# Surrogate-model predictions for possibly hypothetical materials

ML-DFT (r2SCAN) run on Ta₂PtAl (space group P3̄1m) finished: bulk resistivity at room temperature = 43.7 micro-ohm cm
ML-r2SCAN with HSE06's shift run on amorphous Hf46Y29Si14Al11 oxide (remark: a learned potential made the glass; this method failed a lab check) finished: estimated Tauc bandgap E_g = 5.72 eV
an ML model of the study of adsorption in HSE06 (starting from r2SCAN's structures) run on Zr4TaC4 (space group I4/m), (310) surface finished: ΔE_H* (HSE06) = -1.14 eV
ML-DFT (r2SCAN) run on Y₆Pt₂Sn (space group Immm), (110) facet finished: surface energy = 1.07 J/m2